Properties predicted by machine learning for possibly hypothetical materials (not first-principles results)

Formula  Space group  System  Functional  Remark  Result
PdAuF5  P-1  at 300 K  ML-DFT (r2SCAN)  -  phonon thermal conductivity of the isotopically pure crystal 2.38 W m⁻¹ K⁻¹
Si  Fd-3m  N on Si's site, in the growth that favours it most  ML-r²SCAN with HSE06 band edges  further charges may be stable  defect formation energy with EF halfway between the VBM and CBM 3.78 eV
BaCaGe3  Cmcm  -  ML-DFT (r2SCAN)  -  unscreened plasma frequency 3.18 eV
BaCa2Mg3Pb8  Immm  -  ML-DFT (r2SCAN)  -  ρ(300 K) 61 micro-ohm cm
RbBaSr3MgSbO4  P4/nmm  -  ML-DFT (r2SCAN)  -  formation energy from the elements -2.38 eV/atom
Sr2Au2S5  Pca21  -  ML-hybrid DFT (HSE06)  -  predicted band gap 1.95 eV
Cu3VSe4  P-43m  Br on Se's site, in the growth that favours it most  ML-r²SCAN with HSE06 band edges  further charges may be stable  defect formation energy with EF halfway between the VBM and CBM 1.09 eV
CaTiTeO6  P312  N at the O position  ML-hybrid DFT (HSE06)  further charges may be stable  (1+/0) charge transition level above the VBM 1.37 eV